Estimates, from a fitted model

# ML-estimated band gap [eV]
TaAg3Se4, 2.3
CuBi2S0.12O5.88, 1.4
In2Cr(PS4)3, 2.0
Cs2In2SiSe6, 2.5
BaVF7, 3.9
Cs0.95Rb0.05EuBr3, 2.9
Ti0.6Mn0.4Se2O6, 2.8
Rb2HfBr6, 4.0
Cu0.01Sb0.6Bi1.4Se2S, 0.68
Y2C3N6, 4.1
Rb2Sr3(V2O7)2, 3.1
Ag2Ga2S3Se, 2.4
Ga4C3, 1.6
GdMo0.25Mn0.75O3 (#62), 1.8
SrZn(IO3)4, 4.1
SrHf0.43Ti0.57O3, 3.4